Estimates, from a fitted model

GdNi2B2O is associated with an ML-estimated elastic constant C12 of 115 GPa.